# Machine-learning estimates for materials that may not exist (not calculations)

compound, space group, functional, ΔH_f [eV per atom]
Mg₁₁Co₃Bi₂Sb₃, P4mm, ML-r2SCAN, -0.21